Approximate values from a learned model for possibly hypothetical materials

Within ML-r2SCAN+rVV10, amorphous S92Si8 oxide (remark: a learned potential made the glass) is found to have a density (d) of 2.85 g/cm³.

Within ML-r²SCAN, melt-quenched amorphous Ti$_{43}$Zr$_{36}$Ge$_{21}$ (remark: a learned potential made the glass) is found to have a density (d) of 5.74 g/cm³.

glassy As$_{27}$Ge$_{16}$Se$_{57}$ was studied in ML-r2SCAN+rVV10 (remark: a learned potential made the glass), where its density (d) equals 4.30 g/cm³.

glassy 25.8Al$_2$O$_3$–39SrO–35.2TiO$_2$ (mol%) was studied in ML-r2SCAN+rVV10 (remark: a learned potential made the glass), where its density (d) equals 3.70 g/cm³.

Within ML-r2SCAN+rVV10, amorphous Zr57Pt24Hf13Nb6 oxide (remark: a learned potential made the glass) is found to have a density (d) of 6.64 g/cm³.

Within ML-r²SCAN, amorphous Co51B8Fe35Sc6 (remark: a learned potential made the glass) is found to have a density (d) of 7.67 g/cm³.

amorphous Al61Hf23Pb16 oxide was studied in ML-r2SCAN+rVV10 (remark: a learned potential made the glass), where its density (d) equals 5.96 g/cm³.

Within ML-r2SCAN+rVV10, glassy Ge$_4$Te$_{73}$Se$_{23}$ (remark: a learned potential made the glass) is found to have a density (d) of 5.42 g/cm³.